- AuAlO2 (space group P-3m1), Au vacancy: ML-r2SCAN with HSE06 band edges (remark: further charges may be stable) E(0/-) - E_VBM 0.0 eV
- Ge₂TeSe (space group R3m, rhombohedral), As dopant on a Ge site: ML-r2SCAN+rVV10 with HSE06 band edges (remark: further charges may be stable) E(0/-) - E_VBM 0.0 eV
- SmBiS₃ (space group Pnma, orthorhombic), Ti dopant on a Bi site: ML-r2SCAN+rVV10 with HSE06 band edges (remark: further charges may be stable; 4f levels left out) E(0/-) - E_VBM 1.8 eV
- KLaP₂Se₆ (space group P2₁/c, monoclinic), F dopant on a Se site: ML-r2SCAN+rVV10 with HSE06 band edges (remark: further charges may be stable) E(0/-) - E_VBM 1.2 eV
- GeSe (space group P-3m1), Ge vacancy: ML-hybrid DFT (HSE06) (remark: further charges may be stable) E(0/-) - E_VBM 0.0 eV
- SnGeS₃ (space group P2₁/c, monoclinic), Pd dopant on a Ge site: ML-hybrid DFT (HSE06) (remark: further charges may be stable) E(0/-) - E_VBM 0.5 eV
- Ca₅Ge₂N₆ (space group C2/c, monoclinic), Ge-on-N antisite defect: ML-r2SCAN with HSE06 band edges (remark: further charges may be stable) E(0/-) - E_VBM 1.7 eV
- SrMgGe (space group Pnma, orthorhombic), H in an interstitial position: ML-DD-RSH-CAM (remark: further charges may be stable) E(0/-) - E_VBM 0.1 eV
- LaMg3Bi3 (space group R-3), Ca on La's site: ML-r2SCAN+rVV10 with HSE06 band edges (remark: further charges may be stable) E(0/-) - E_VBM 0.0 eV
- wurtzite-stannite Cu₂ZnSiS₄, Ca dopant on a Zn site: ML-r2SCAN with HSE06 band edges (remark: further charges may be stable) E(0/-) - E_VBM 2.6 eV
- Cu₂CdGeTe₂S₂ (space group C2, monoclinic), N dopant on a Te site: ML-r2SCAN with HSE06 band edges (remark: further charges may be stable) E(0/-) - E_VBM 0.0 eV
- Cu₂FeSiS₄ (space group I4̄2m, tetragonal), N dopant on a S site: ML-hybrid DFT (HSE06) (remark: further charges may be stable) E(0/-) - E_VBM 0.5 eV
- ZnAl₂O₄ (space group Fd3̄m, cubic), Sc dopant on an Al site: ML-r2SCAN with HSE06 band edges (remark: further charges may be stable) E(0/-) - E_VBM 6.5 eV
- BaBi₂B₄O₁₀ (space group P2₁/c, monoclinic), K dopant on a Ba site: ML-r2SCAN with HSE06 band edges (remark: further charges may be stable) E(0/-) - E_VBM 0.9 eV
- AgGaGeS₄ (space group I4̄, tetragonal), vanadium dopant on a Ga site: ML-r2SCAN with HSE06 band edges (remark: further charges may be stable) E(0/-) - E_VBM 2.5 eV
- NaLiV2Mo2O12 (space group Cm), O vacancy: ML-r2SCAN with HSE06 band edges (remark: further charges may be stable) E(0/-) - E_VBM 3.3 eV
- Ba₃Sb₂S₇ (space group C2/c, monoclinic), Te dopant on a S site: ML-hybrid DFT (HSE06) (remark: further charges may be stable) E(0/-) - E_VBM 2.4 eV
- AgFeV₂O₇ (space group P1̄, triclinic), N dopant on an O site: ML-r2SCAN with HSE06 band edges (remark: further charges may be stable) E(0/-) - E_VBM 1.2 eV
- CdZnS₂ (space group P4̄m2, tetragonal), Cu dopant on a Zn site: ML-r2SCAN with HSE06 band edges (remark: further charges may be stable) E(0/-) - E_VBM 1.2 eV
- MgAlSbTe (space group Pca2₁, orthorhombic), N dopant on a Te site: ML-hybrid DFT (HSE06) (remark: further charges may be stable) E(0/-) - E_VBM 0.1 eV
- Ca2InS4 (space group P-1), S on Ca's site: ML-r2SCAN with HSE06 band edges (remark: further charges may be stable) E(0/-) - E_VBM 1.5 eV
- Ga4P3As (space group P-43m), C on P's site: ML-hybrid DFT (HSE06) (remark: further charges may be stable) E(0/-) - E_VBM 0.0 eV
- ZnWO₃F₂ (space group Cmcm, orthorhombic), H in an interstitial position: ML-r2SCAN with HSE06 band edges (remark: further charges may be stable) E(0/-) - E_VBM 4.9 eV
- Ga₂GeSiTe₂ (space group P1̄, triclinic), vacant Ga site: ML-DD-RSH-CAM (remark: further charges may be stable) E(0/-) - E_VBM 0.1 eV